Rh (100)/single-layer α-In2Se3 (octahedral In down); ML-r2SCAN+rVV10 with HSE06 band edges (remark: this method failed a lab check); barrier height ΦBn: -0.05 eV
Ti (0001)/single-layer SnO; ML-r2SCAN+rVV10 with HSE06 band edges (remark: this method failed a lab check); barrier height ΦBn: 1.63 eV
HfN (100)/single-layer h-BN; ML-r2SCAN+rVV10 with HSE06 band edges (remark: this method failed a lab check); barrier height ΦBn: 0.75 eV
NbS2/single-layer PtTe2; ML-r2SCAN+rVV10 with HSE06 band edges (remark: this method failed a lab check); barrier height ΦBn: 1.03 eV